Machine-learning estimates, not calculations

With surrogate HSE06, we obtain for Ge on La's site next to S on O's site in hexagonal La2O3 (P-3m1) a binding energy (positive if they attract) (between neutral defects) of 1.19 eV. With ML-estimated HSE06, we obtain for F on N's site next to Ti on B's site in BN (F-43m) a binding energy (positive if they attract) (between neutral defects) of 2.31 eV. With estimated HSE06, we obtain for the (C_Hf–Se_O) defect complex in m-hafnium oxide a binding energy (positive if they attract) (C_Hf(-4) + Se_O(0) → C_Hf–Se_O(-4)) of 2.23 eV. With surrogate HSE06, we obtain for Ti on Hf's site next to W on Hf's site in HfZrO4 (Pc) (an ordered alloy) a binding energy (positive if they attract) (Ti_Hf(-1) + W_Hf(0) → Ti_Hf–W_Hf(-1)) of 0.06 eV. Calculations on the (Na_In–Zr_In) defect complex in bixbyite indium oxide with estimated HSE06 yield a binding energy (positive if they attract) (Fermi level at the host's own trapped hole's level) of 0.05 eV. Calculations on the (Te_Si–H_i) defect complex in 4H-silicon carbide with ML-HSE06 yield a binding energy (positive if they attract) (Te_Si(0) + H_i(-1) → Te_Si–H_i(-1)) of 0.52 eV. Calculations on the (Ca_Ga–Y_Ga) defect complex in hexagonal gallium nitride with ML-HSE06 yield a binding energy (positive if they attract) (Fermi level at the valence band's top) of 0.07 eV. With ML-predicted HSE06, we obtain for the (Sc_Ce–N_i) defect complex in ceria (CeO2) (Fm-3m, cubic) a binding energy (positive if they attract) (Sc_Ce(-1) + N_i(+2) → Sc_Ce–N_i(+1)) of 1.19 eV. With ML-predicted HSE06, we obtain for the (F_O–S_O) defect complex in anatase titanium dioxide a binding energy (positive if they attract) (F_O(+1) + S_O(+2) → F_O–S_O(+3)) of 0 eV. Calculations on the (Be_Al–Fe_Al) defect complex in alpha-alumina (R-3c, rhombohedral) with ML-HSE06 yield a binding energy (positive if they attract) (Be_Al(+1) + Fe_Al(+1) → Be_Al–Fe_Al(+2)) of 0.25 eV. With estimated HSE06, we obtain for the (Hf_Si–V_Si) defect complex in beta-silicon nitride a binding energy (positive if they attract) (Hf_Si(0) + v_Si(-3) → Hf_Si–v_Si(-3)) of 1.29 eV. With estimated HSE06, we obtain for interstitial H next to interstitial Li in zinc-blende AlAs (F-43m) a binding energy (positive if they attract) (H_i(-1) + Li_i(+1) → H_i–Li_i(0)) of 0.79 eV. Calculations on the (Pd_Si–Cl_i) defect complex in diamond cubic silicon with ML-HSE06 yield a binding energy (positive if they attract) (Pd_Si(-1) + Cl_i(0) → Pd_Si–Cl_i(-1)) of 1.34 eV. With ML-predicted HSE06, we obtain for Ga on Sn's site next to interstitial Cu in rutile SnO2 (P42/mnm) a binding energy (positive if they attract) (Ga_Sn(0) + Cu_i(+2) → Ga_Sn–Cu_i(+2)) of 1.4 eV. Calculations on K on In's site next to Zr on In's site in zinc-blende InP (F-43m) with ML-HSE06 yield a binding energy (positive if they attract) (Fermi level at the valence band's top) of 0.2 eV. Calculations on W on Mo's site next to interstitial Li in 2H-MoS2 (P63/mmc) with ML-predicted HSE06 yield a binding energy (positive if they attract) (between neutral defects) of -0.13 eV. Calculations on the (Se_O–V_O) defect complex in low quartz (silica) with ML-predicted HSE06 yield a binding energy (positive if they attract) (Se_O(0) + v_O(0) → Se_O–v_O(0)) of 0.64 eV. With ML-predicted HSE06, we obtain for the (N_As–Zr_In) defect complex in CuAu-I ordered InGaAs2 (ordered alloy structure) a binding energy (positive if they attract) (N_As(0) + Zr_In(+1) → N_As–Zr_In(+1)) of 0.05 eV. Calculations on the (Mg_Zn–P_Zn) defect complex in zinc-blende ZnSe with ML-HSE06 yield a binding energy (positive if they attract) (Mg_Zn(0) + P_Zn(+1) → Mg_Zn–P_Zn(+1)) of 0.23 eV. Calculations on Ta on Al's site next to Y on Al's site in wurtzite AlN (P63mc) with ML-predicted HSE06 yield a binding energy (positive if they attract) (Ta_Al(0) + Y_Al(0) → Ta_Al–Y_Al(0)) of 0.39 eV. With ML-predicted HSE06, we obtain for the (Be_W–Hf_W) defect complex in 2H-tungsten diselenide (P6_3/mmc, hexagonal) a binding energy (positive if they attract) (Fermi level at mid-gap) of 0.26 eV. With ML-estimated HSE06, we obtain for the (Y_Ga–V_Ga) defect complex in cubic gallium arsenide a binding energy (positive if they attract) (between neutral defects) of 0.38 eV. With ML-HSE06, we obtain for the (C_S–C_S) defect complex in 2H-tungsten disulfide a binding energy (positive if they attract) (Fermi level at mid-gap) of 0.92 eV. With estimated HSE06, we obtain for the (C_Sn–V_O) defect complex in alpha-tin monoxide (P4/nmm, tetragonal) a binding energy (positive if they attract) (Fermi level at mid-gap) of 0.88 eV. With ML-predicted HSE06, we obtain for the (P_O–N_i) defect complex in cubic yttrium oxide a binding energy (positive if they attract) (between neutral defects) of 2.23 eV. Calculations on the (Zr_Cd–O_i) defect complex in sphalerite-type cadmium telluride with ML-estimated HSE06 yield a binding energy (positive if they attract) (between neutral defects) of 0.36 eV. With ML-HSE06, we obtain for the (Sb_Zr–W_Zr) defect complex in baddeleyite (zirconia) a binding energy (positive if they attract) (Fermi level at the host's own trapped hole's level) of -0.1 eV. With ML-estimated HSE06, we obtain for the (K_Ga–H_i) defect complex in IGZO (P2/m, monoclinic) (ordered alloy structure) a binding energy (positive if they attract) (K_Ga(-1) + H_i(+1) → K_Ga–H_i(0)) of 1.06 eV. Calculations on the (Sn_Ge–Te_Ge) defect complex in α-germanium with estimated HSE06 yield a binding energy (positive if they attract) (Sn_Ge(0) + Te_Ge(+2) → Sn_Ge–Te_Ge(+2)) of 0.06 eV. With estimated HSE06, we obtain for the (B_Ga–Y_Ga) defect complex in monoclinic gallium oxide a binding energy (positive if they attract) (B_Ga(0) + Y_Ga(0) → B_Ga–Y_Ga(0)) of 0.37 eV. Calculations on the (N_C–Ti_C) defect complex in carbon (Fd-3m, cubic) with ML-estimated HSE06 yield a binding energy (positive if they attract) (N_C(0) + Ti_C(0) → N_C–Ti_C(0)) of 2.16 eV. With ML-predicted HSE06, we obtain for Cd on Ga's site next to N on P's site in zinc-blende GaP (F-43m) a binding energy (positive if they attract) (Fermi level at mid-gap) of 0.41 eV.